{"formula": "Mg4Al24Zn2Sn3", "sg": "C2/m", "xc": "ML-r2SCAN meta-GGA", "electronic DOS at the Fermi energy [per eV per atom]": 0.375}
{"formula": "BK2ReN4", "sg": "P21/m", "xc": "ML-r2SCAN+SOC", "spin splitting of the valence band [meV]": 0.00}
{"formula": "MgZnCuBi3Pt4", "sg": "Amm2", "xc": "ML-r2SCAN+rVV10", "reflectivity (650 nm) [%]": 62.6}
{"formula": "Y5MnLu4", "sg": "P4/mmm", "xc": "ML-r2SCAN meta-GGA", "B/G": 1.56}
{"formula": "ScCo9Ga2", "sg": "R-3m", "xc": "ML-r2SCAN meta-GGA", "daylight transmission at 10 nm thickness [%]": 22.4}
{"formula": "NaH2As3O9", "sg": "P-1", "xc": "ML-r2SCAN meta-GGA", "Poisson's ratio (μ)": 0.247}
{"formula": "ordered In0.7Al0.3", "sg": "C2/m", "xc": "ML-r2SCAN meta-GGA", "smallest principal Drude plasma energy ħω_p [eV]": 7.98}
{"formula": "LaZr3Ru4", "sg": "R-3m", "xc": "ML-r2SCAN meta-GGA", "ε_2 at 1.25 eV excluding the intraband (Drude) term": 32.5}
{"formula": "Ag3ZnGa3", "sg": "P63/m", "xc": "ML-r2SCAN meta-GGA", "fraction of incident sunlight absorbed by an opaque specimen [%]": 18.4}
{"formula": "NaMg2Ta3H2Pt2O15", "sg": "P-1", "xc": "ML-r2SCAN meta-GGA", "r2SCAN band gap without spin-orbit coupling [eV]": 1.98}
{"formula": "MoV2Bi9", "sg": "P4/mmm", "xc": "ML-r2SCAN meta-GGA", "θ_Debye [K]": 158}
{"formula": "sodium trifluorostannate", "sg": "R-3", "xc": "ML-r2SCAN+SOC", "α (VB spin splitting) [eV Å]": 0.0000}